Formula & Theory & Remark & Result \\
\hline
amorphous Al60Te40 oxide & ML-r²SCAN+rVV10 & a learned potential made the glass & density ρ 4.36 g/cm^3 \\
TiRe/GaP (001) & ML-r2SCAN & - & areal energy density of the interface 0.28 J/m2 \\